Task: estimate the ML-r²SCAN result for amorphous Zr58Al42 oxynitride with 15% N (remark: a learned potential made the glass).
Answer: static k value 18.8

Q: What does ML-r²SCAN with HSE06 band edges give for B incorporated on the Si sublattice in Al2CaSi2O8 (P-1) (remark: further charges may be stable)?
A: The acceptor ionization energy (0/-) is 2.25 eV.

Q: What does ML-HSE06 give for K3BaB2O6 (P-3m1)?
A: The estimated electronic band gap is 0.00 eV.

Q: What does ML-r²SCAN give for Na2HF6 (C2/c)?
A: The conduction-band effective mass is 16.7 mₑ.